Surrogate-model predictions

Compound, Space group, Case, Theory, Result
3C-SiC, F-43m, Zn on C's site next to interstitial Li, estimated HSE, binding energy (positive if they attract) (Zn_C(0) + Li_i(+1) → Zn_C–Li_i(+1)) 0.78 eV
ordered Hf₀.₅Zr₀.₅O₂, Pc, "Ta(Hf)-Naᵢ, compositionally ordered alloy", ML-predicted HSE, binding energy (positive if they attract) (Fermi level at the conduction band's bottom) 0.77 eV
aluminium nitride, -, Fe(Al)-Ti(Al), ML-estimated HSE, binding energy (positive if they attract) (between neutral defects) 1.01 eV
gallium mononitride, -, O(N)-Liᵢ, ML-HSE, binding energy (positive if they attract) (Fermi level at mid-gap) -0.55 eV
zinc-blende GaAs, F-43m, Cd on Ga's site next to N on As's site, ML-estimated HSE, binding energy (positive if they attract) (Cd_Ga(-1) + N_As(0) → Cd_Ga–N_As(-1)) 0.49 eV
tetragonal strontium titanium trioxide, -, Al(Sr)-P(O), ML-HSE, binding energy (positive if they attract) (Al_Sr(+1) + P_O(+5) → Al_Sr–P_O(+6)) 1.26 eV
β-trisilicon tetranitride, -, As(Si)-Li(Si), ML-HSE, binding energy (positive if they attract) (between neutral defects) 4.28 eV
2H-tungsten(IV) sulfide, -, C(S)-Ca(W), ML-HSE, binding energy (positive if they attract) (C_S(0) + Ca_W(0) + h⁺ → C_S–Ca_W(+1)) 1.32 eV
diamond-cubic Ge, Fd-3m, S on Ge's site next to Te on Ge's site, surrogate HSE, binding energy (positive if they attract) (between neutral defects) 1.67 eV
hafnium(IV) silicate, I4₁/amd, N(O)-Sc(Hf), ML-predicted HSE, binding energy (positive if they attract) (N_O(0) + Sc_Hf(-1) → N_O–Sc_Hf(-1)) 0.05 eV
monoclinic hafnium(IV) oxide, P2₁/c, Cd(Hf)-Li(Hf), surrogate HSE, binding energy (positive if they attract) (Fermi level at mid-gap) -1.04 eV
bixbyite yttrium sesquioxide, -, Vac(O)-Niᵢ, ML-HSE, binding energy (positive if they attract) (v_O(+1) + Ni_i(0) → v_O–Ni_i(+1)) 0.6 eV